Estimated by a model fitted to DFT

formula & space group & case & theory & remark & result \\
\hline
rhombohedral perovskite LaAlO3 & - & Hf occupying one Al site immediately neighbouring substitutional Zn on the La site & ML-HSE06 & - & complex binding energy, Hf_Al(+1) + Zn_La(-1) → Hf_Al–Zn_La(0) 0.54 eV \\
fluorite CaF2 & - & Cd on Ca's site next to Si on Ca's site & estimated HSE06 & - & binding energy for E_F pinned at mid-gap 0.5 eV \\
HfSiO4 & I41/amd & nearest-neighbor pair of C substituting for O and substitutional Al on the Si sublattice & estimated HSE06 & shallow levels aren't counted & thermodynamic -2/-3 level above the valence band 4.53 eV \\
monoclinic HfO2 & - & nearest-neighbour pair of one W atom in place of a host Hf atom and the C_O substitutional defect & surrogate HSE06 & - & binding energy (positive if they attract) (Fermi level at the host's own trapped hole's level) -2.31 eV \\
β-Si3N4 & - & interstitial La with charge +1 & estimated r2SCAN & - & energy barrier for diffusion (excluding formation) 0.5 eV \\
alpha-alumina & - & defect pair of the vanadium interstitial and a C dopant on an Al site & ML-predicted HSE06 & shallow levels aren't counted & ε(+1/0) − E$_{v}$ 4.33 eV \\
wurtzite BeO & - & Cl_O-Si_O pair & ML-estimated HSE06 & shallow levels aren't counted & 0/-1 thermodynamic level (from VBM) 4.56 eV \\
zinc-blende GaAs & - & nearest-neighbor pair of a vacant As site and Se in place of one As atom & surrogate HSE06 & - & binding energy for Se_As(+1) + v_As(-1) → Se_As–v_As(0) 0.55 eV \\
beta-Ga2O3 & - & Ba on the Ga site paired with Li at a Ga site & ML-predicted HSE06 & - & neutral binding energy 2.32 eV \\
wurtzite GaN & - & substitutional As on the N site paired with the Na-on-Ga substitution at nearest-neighbour distance & ML-predicted HSE06 & shallow levels aren't counted & transition level above valence band (-1/-2) 2.03 eV \\
Si2N2O & Cmc21 & complex of Y at a Si site and a vacant Si site & ML-predicted HSE06 & shallow levels aren't counted & (-4/-5) level measured from the valence band maximum 5.07 eV \\
zinc-blende GaSb & - & Cr_i-Li_i pair & surrogate HSE06 & shallow levels aren't counted & distance of the +2/+1 level below the conduction band 0.59 eV \\